These calculated values have been blurred a little, so none is exact

## HfO2 in Pca21, F on O's site next to a vacancy of O
approximate DFT-HSE06 results
transition level above valence band (0/-1): 4.82 eV